# Surrogate-model predictions for possibly hypothetical materials (not calculations)

| crystal | symmetry | system | theory | result |
|---|---|---|---|---|
| LaCu₂F₂ | I4/mmm, no. 139 | (103)-oriented surface | ML-r2SCAN | adsorption energy of H by r2SCAN -0.21 eV |
| NiIr3 | Cmcm | (151) surface | ML-RPBE | adsorption energy of H by RPBE -0.42 eV |
| ZrMnAl6 | P63/mmc | (0001) surface | an ML model of the study of adsorption in HSE06 (starting from r2SCAN's structures) | adsorption energy of H by HSE06 -0.41 eV |
| NbRh2Au15In2 | Pm | (100) surface | ML-RPBE | adsorption energy of H by RPBE 0.16 eV |